Output of a DFT surrogate for known or invented materials:

Q: What does ML-r²SCAN give for amorphous Ni57B33Mo10 (remark: a learned potential made the glass)?
A: The mean coordination is 12.

Q: What does ML-r²SCAN+rVV10 give for amorphous S9Se75La16 (remark: a learned potential made the glass)?
A: The mean coordination is 3.

Q: What does ML-r²SCAN+rVV10 give for amorphous Se36Si24Te40 (remark: a learned potential made the glass)?
A: The mean coordination is 3.

Q: What does ML-r²SCAN give for amorphous Co66Nb22W12 (remark: a learned potential made the glass)?
A: The mean coordination is 12.

Task: estimate the ML-r²SCAN+rVV10 result for a-KNbSiSe (atomic ratio K:Nb:Si:Se = 21:19:31:29) (remark: a learned potential made the glass).
Answer: mean coordination 6

Task: estimate the ML-r²SCAN+rVV10 result for a-InSe (atomic ratio In:Se = 3:97) (remark: a learned potential made the glass).
Answer: mean coordination 2

Q: What does ML-r²SCAN give for FeZrLa metallic glass (atomic ratio Fe:Zr:La = 52:25:23) (remark: a learned potential made the glass)?
A: The mean coordination is 12.

Task: estimate the ML-r²SCAN result for amorphous B49Mo34W13Co4 (remark: a learned potential made the glass).
Answer: mean coordination 11

Task: estimate the ML-r²SCAN+rVV10 result for a-GeSbTe (atomic ratio Ge:Sb:Te = 40:37:23) (remark: a learned potential made the glass).
Answer: mean coordination 3

Task: estimate the ML-r²SCAN+rVV10 result for a-SiAsTe (atomic ratio Si:As:Te = 30:18:52) (remark: a learned potential made the glass).
Answer: mean coordination 3

Q: What does ML-r²SCAN give for ZrSrMg metallic glass (atomic ratio Zr:Sr:Mg = 59:29:12) (remark: a learned potential made the glass)?
A: The mean coordination is 12.

Task: estimate the ML-r²SCAN+rVV10 result for a-MgAsSb (atomic ratio Mg:As:Sb = 53:21:26) (remark: a learned potential made the glass).
Answer: mean coordination 7

Q: What does ML-r²SCAN+rVV10 give for a-SiTeS (atomic ratio Si:Te:S = 27:60:13) (remark: a learned potential made the glass)?
A: The mean coordination is 3.

Q: What does ML-r²SCAN+rVV10 give for amorphous Ge37As11Si26S26 (remark: a learned potential made the glass)?
A: The mean coordination is 3.

Task: estimate the ML-r²SCAN result for FeCoYP metallic glass (atomic ratio Fe:Co:Y:P = 68:16:8:8) (remark: a learned potential made the glass).
Answer: mean coordination 12

Q: What does ML-r²SCAN give for CoMoB metallic glass (atomic ratio Co:Mo:B = 68:13:19) (remark: a learned potential made the glass)?
A: The mean coordination is 12.

Task: estimate the ML-r²SCAN+rVV10 result for amorphous Ga44S56 (remark: a learned potential made the glass).
Answer: mean coordination 3

Q: What does ML-r²SCAN+rVV10 give for a-GeSiPSe (atomic ratio Ge:Si:P:Se = 34:40:19:7) (remark: a learned potential made the glass)?
A: The mean coordination is 4.

Q: What does ML-r²SCAN+rVV10 give for amorphous C31Si55H14 at 2.617 g/cm³ (remark: a learned potential made the glass; the potential biases the coordination)?
A: The mean coordination is 4.

Task: estimate the ML-r²SCAN result for a-MgSiB (atomic ratio Mg:Si:B = 4:60:36) (remark: a learned potential made the glass).
Answer: mean coordination 7

Task: estimate the ML-r²SCAN+rVV10 result for a-SnGeSiS (atomic ratio Sn:Ge:Si:S = 8:43:15:34) (remark: a learned potential made the glass).
Answer: mean coordination 3

Q: What does ML-r²SCAN+rVV10 give for amorphous B70C21N9 at 1.539 g/cm³ (remark: a learned potential made the glass; the potential biases the coordination)?
A: The mean coordination is 4.

Q: What does ML-r²SCAN+rVV10 give for a-AsSe (atomic ratio As:Se = 43:57) (remark: a learned potential made the glass)?
A: The mean coordination is 2.

Task: estimate the ML-r²SCAN result for CoZrW metallic glass (atomic ratio Co:Zr:W = 79:16:5) (remark: a learned potential made the glass).
Answer: mean coordination 12

Task: estimate the ML-r²SCAN+rVV10 result for a-GeAsSeS (atomic ratio Ge:As:Se:S = 25:8:59:8) (remark: a learned potential made the glass).
Answer: mean coordination 3

Q: What does ML-r²SCAN+rVV10 give for amorphous In3Se70Te27 (remark: a learned potential made the glass)?
A: The mean coordination is 2.

Q: What does ML-r²SCAN+rVV10 give for a-AsS (atomic ratio As:S = 48:52) (remark: a learned potential made the glass)?
A: The mean coordination is 2.

Q: What does ML-r²SCAN+rVV10 give for a-C:H (93 at.% C and 7 at.% H, 3.152 g/cm3) (remark: a learned potential made the glass; the potential biases the coordination)?
A: The mean coordination is 4.

Q: What does ML-r²SCAN+rVV10 give for a-GeAsSe (atomic ratio Ge:As:Se = 12:14:74) (remark: a learned potential made the glass)?
A: The mean coordination is 2.

Q: What does ML-r²SCAN+rVV10 give for a-AsTeSe (atomic ratio As:Te:Se = 4:39:57) (remark: a learned potential made the glass)?
A: The mean coordination is 2.

Q: What does ML-r²SCAN+rVV10 give for a-GeTeSeS (atomic ratio Ge:Te:Se:S = 24:9:56:11) (remark: a learned potential made the glass)?
A: The mean coordination is 2.

Task: estimate the ML-r²SCAN+rVV10 result for amorphous Ga40Sb11Ge49 (remark: a learned potential made the glass).
Answer: mean coordination 5